Throughout this document, values are a machine-learned model's estimates of what the named functional would produce, not calculations or measurements. Some random noise has been added.

The ML-estimated HSE value of the neutral-interstitial binding energy for the vacancy-centred C3V cluster in α-Ge after capturing an interstitial sodium atom is 3.5 eV.
If ML-estimated HSE is used for a complex of Sc at an interstitial site and a Ga atom occupying a Si lattice site in zincblende SiGe (F-43m, ordered mixed crystal), the resulting binding energy of the complex for neutral defects (energy released on pairing) is 2.2 eV.
Method: ML-estimated HSE; property: binding energy of the complex (positive = bound) for neutral pair from neutral constituents; structure: a complex of Sc on a lattice site and an interstitial Ag atom (Sc_{Si}–Ag_{i}) in diamond cubic Si; value: 3.3 eV.
System: the defect in diamond-cubic Ge made by adding the O_i defect to the dopant-decorated vacancy Zn2V; functional: ML-estimated HSE; capture energy (drop in energy on adding one neutral interstitial to the neutral cluster): 2.4 eV.
For the binding energy of the added interstitial of a vacancy decorated with one P on adjacent substitutional sites in diamond-cubic germanium after capturing an interstitial palladium atom (remark: all defects neutral), ML-estimated HSE yields 3.2 eV.
Applied to the Sn_Ge–Ca_Ge complex in diamond-cubic Ge (Fd-3m, no. 227), ML-estimated HSE gives the binding energy (positive if they attract) (between neutral defects) as 0.53 eV.
